Approximate values from a learned model for possibly hypothetical materials.

tetragonal Co$_{5}$WGe$_{4}$ (space group P4/mmm, No. 123) was studied in ML-DFT-r2SCAN, where its lowest plasma frequency equals 3.13 eV.
Within ML-DFT-r2SCAN, tetragonal BaEr$_{9}$Ge$_{2}$Os$_{3}$Pd$_{2}$ (space group I4/mmm, No. 139) is found to have a lowest plasma frequency of 1.77 eV.
Within ML-DFT-r2SCAN, tetragonal Ga$_{2}$AgNi$_{2}$MnV$_{2}$ (space group P-4m2, No. 115) is found to have a lowest plasma frequency of 2.43 eV.
Within ML-DFT-r2SCAN, hexagonal Ni$_{2}$Cr$_{6}$TaLa$_{2}$ (space group P-6, No. 174) is found to have a lowest plasma frequency of 1.23 eV.
orthorhombic Nb$_{8}$VGe$_{10}$Rh$_{4}$ (space group Cmmm, No. 65) was studied in ML-DFT-r2SCAN, where its lowest plasma frequency equals 1.80 eV.
Within ML-DFT-r2SCAN, tetragonal CuNi$_{3}$Sr$_{2}$Sb$_{4}$ (space group P-4m2, No. 115) is found to have a lowest plasma frequency of 3.17 eV.
Within ML-DFT-r2SCAN, tetragonal La$_{2}$AgCa (space group I4/mmm, No. 139) is found to have a lowest plasma frequency of 2.26 eV.
tetragonal In$_{6}$Y$_{11}$Ge$_{4}$ (space group I4/mmm, No. 139) was studied in ML-DFT-r2SCAN, where its lowest plasma frequency equals 1.08 eV.
tetragonal Rh$_{4}$Zn$_{3}$B$_{2}$ (space group I4$_{1}$/amd, No. 141) was studied in ML-DFT-r2SCAN, where its lowest plasma frequency equals 2.85 eV.
orthorhombic AlZnNi$_{14}$ (space group Amm2, No. 38) was studied in ML-DFT-r2SCAN, where its lowest plasma frequency equals 4.44 eV.
Within ML-DFT-r2SCAN, tetragonal Ga$_{3}$Pd$_{4}$ScBa$_{2}$ (space group P-4m2, No. 115) is found to have a lowest plasma frequency of 2.07 eV.
monoclinic Zn$_{2}$PdRh$_{8}$ (space group C2/m, No. 12) was studied in ML-DFT-r2SCAN, where its lowest plasma frequency equals 2.88 eV.
tetragonal GaRu$_{5}$Zr$_{2}$B$_{2}$ (space group P4/mbm, No. 127) was studied in ML-DFT-r2SCAN, where its lowest plasma frequency equals 2.54 eV.
Within ML-DFT-r2SCAN, tetragonal Pt$_{12}$Ru$_{7}$Fe$_{2}$InLa$_{12}$ (space group I-4m2, No. 119) is found to have a lowest plasma frequency of 1.45 eV.
MgGe2Au5 (space group Pbam) was studied in ML-DFT-r2SCAN, where its lowest plasma frequency equals 5.03 eV.
tetragonal Ni$_{5}$La$_{12}$Te$_{15}$S$_{8}$ (space group I4/mmm, No. 139) was studied in ML-r2SCAN+rVV10, where its lowest plasma frequency equals 0.06 eV.
tetragonal PdAg$_{2}$Hf (space group P4/mmm, No. 123) was studied in ML-DFT-r2SCAN, where its lowest plasma frequency equals 3.57 eV.
Ce5In2Se2 (space group Cmce) was studied in ML-r2SCAN+rVV10, where its lowest plasma frequency equals 1.06 eV.
Within ML-DFT-r2SCAN, monoclinic RuSnNiCuY$_{5}$Se$_{9}$ (space group Cm, No. 8) is found to have a lowest plasma frequency of 0.39 eV.
Within ML-DFT-r2SCAN, tetragonal PtIrAlBa (space group I-4m2, No. 119) is found to have a lowest plasma frequency of 2.31 eV.
rhombohedral AuV$_{3}$Ga$_{2}$ (space group R-3m, No. 166) was studied in ML-DFT-r2SCAN, where its lowest plasma frequency equals 2.01 eV.
orthorhombic Ni$_{4}$Zr$_{3}$P$_{4}$ (space group Immm, No. 71) was studied in ML-DFT-r2SCAN, where its lowest plasma frequency equals 2.50 eV.
hexagonal Sn$_{3}$PdZr$_{4}$ (space group P6$_{3}$/mmc, No. 194) was studied in ML-DFT-r2SCAN, where its lowest plasma frequency equals 2.29 eV.
Within ML-DFT-r2SCAN, trigonal ThSi$_{2}$N$_{2}$ (space group P-3m1, No. 164) is found to have a lowest plasma frequency of 1.19 eV.